Surrogate-model predictions for materials that may not exist

At the ML-r2SCAN+rVV10 with HSE06 band edges level, the interface between cerium(001) and titanium dioxide (110) (rutile structure) shows an n-SBH of 0.25 eV. According to ML-r2SCAN+rVV10 with HSE06 band edges, Co(0001) on LaInO3(010) (orthorhombic perovskite structure) has an n-SBH of 1.77 eV. According to ML-r2SCAN+rVV10 with HSE06 band edges, the interface between Pt₃Sn(111) and yttrium fluoride (111) (β-YF3 structure) has an n-SBH of 4.79 eV. According to ML-r2SCAN+rVV10 with HSE06 band edges, the interface between thallium(0001) and potassium tantalate (110) (cubic perovskite structure) has an n-SBH of -0.53 eV. According to ML-r2SCAN+rVV10 with HSE06 band edges, the interface between cadmium(0001) and lithium tantalate (101̄0) (lithium niobate structure) has an n-SBH of 0.94 eV. At the ML-r2SCAN+rVV10 with HSE06 band edges level, the interface between Pt₃Sn(111) and scandium disilicate (110) (thortveitite structure) shows an n-SBH of 2.49 eV. According to ML-r2SCAN+rVV10 with HSE06 band edges, the interface between platinum(001) and Si-terminated lanthanum oxyorthosilicate (010) (X1 oxyorthosilicate structure) has an n-SBH of 3.15 eV. According to ML-r2SCAN+rVV10 with HSE06 band edges, the interface between osmium(0001) and Hf-terminated strontium hafnate (101) (orthorhombic perovskite structure) has an n-SBH of 2.89 eV. According to ML-r2SCAN+rVV10 with HSE06 band edges, the interface between gold(001) and magnesium gallate (001) (spinel structure) has an n-SBH of 2.02 eV. According to ML-r2SCAN+rVV10 with HSE06 band edges, the interface between rhenium(0001) and tantalum(V) nitride (011) (pseudobrookite structure) has an n-SBH of 0.28 eV. According to ML-r2SCAN+rVV10 with HSE06 band edges, TiN(001) on B2O3(01−11) (trigonal boria structure) has an n-SBH of 1.88 eV. At the ML-r2SCAN+rVV10 with HSE06 band edges level, the interface between titanium aluminide (101) and germanium dioxide (101) (rutile structure) shows an n-SBH of 0.31 eV. According to ML-r2SCAN+rVV10 with HSE06 band edges, Mo(110) on Na2O(111) (antifluorite structure) has an n-SBH of 2.41 eV. According to ML-r2SCAN+rVV10 with HSE06 band edges, the interface between titanium nitride (001) and barium sulfate (100) (baryte structure) has an n-SBH of 1.92 eV. According to ML-r2SCAN+rVV10 with HSE06 band edges, Fe(110) on LiTaO3(10−10) (lithium niobate structure) has an n-SBH of 1.13 eV. At the ML-r2SCAN+rVV10 with HSE06 band edges level, the interface between zinc(0001) and titanium dioxide (001) (anatase structure) shows an n-SBH of 0.09 eV. At the ML-r2SCAN+rVV10 with HSE06 band edges level, the interface between iron(110) and Al₂SiO₅(101) (andalusite structure) shows an n-SBH of 2.75 eV. At the ML-r2SCAN+rVV10 with HSE06 band edges level, Fe(110) on TeO2(101) (paratellurite structure) shows an n-SBH of 1.82 eV. At the ML-r2SCAN+rVV10 with HSE06 band edges level, Rh(111) on BaWO4(001) (scheelite structure) shows an n-SBH of 2.36 eV. At the ML-r2SCAN+rVV10 with HSE06 band edges level, Zn(0001) on SnO(001) (litharge structure) shows an n-SBH of -0.27 eV. At the ML-r2SCAN+rVV10 with HSE06 band edges level, V(110) on CaWO4(001) (scheelite structure) shows an n-SBH of 1.13 eV. At the ML-r2SCAN+rVV10 with HSE06 band edges level, RuAl(110) on PbF2(110) (fluorite structure) shows an n-SBH of 2.30 eV. According to ML-r2SCAN+rVV10 with HSE06 band edges, the interface between ruthenium(0001) and Mg-terminated potassium magnesium fluoride (001) (cubic perovskite structure) has an n-SBH of 4.68 eV. According to ML-r2SCAN+rVV10 with HSE06 band edges, the interface between CuZn(110) and titanium dioxide (001) (brookite structure) has an n-SBH of 0.49 eV. At the ML-r2SCAN+rVV10 with HSE06 band edges level, the interface between chromium(110) and scandium disilicate (111) (thortveitite structure) shows an n-SBH of 1.83 eV. At the ML-r2SCAN+rVV10 with HSE06 band edges level, the interface between indium(101) and Mg-terminated potassium magnesium fluoride (001) (cubic perovskite structure) shows an n-SBH of 4.23 eV. At the ML-r2SCAN+rVV10 with HSE06 band edges level, NiAl(110) on V2O5(001) (shcherbinaite structure) shows an n-SBH of 0.38 eV. At the ML-r2SCAN+rVV10 with HSE06 band edges level, the interface between rhenium(0001) and strontium oxide (110) (rock salt structure) shows an n-SBH of 1.33 eV. At the ML-r2SCAN+rVV10 with HSE06 band edges level, the interface between vanadium(110) and niobium pentoxide (111) (B-type pentoxide structure) shows an n-SBH of 0.27 eV. At the ML-r2SCAN+rVV10 with HSE06 band edges level, the interface between cerium(001) and sodium oxide (110) (antifluorite structure) shows an n-SBH of -0.03 eV. According to ML-r2SCAN+rVV10 with HSE06 band edges, Pb(111) on Si2N2O(010) (sinoite structure) has an n-SBH of 4.26 eV. At the ML-r2SCAN+rVV10 with HSE06 band edges level, the interface between osmium(0001) and silica(0001) (quartz structure) shows an n-SBH of 3.21 eV.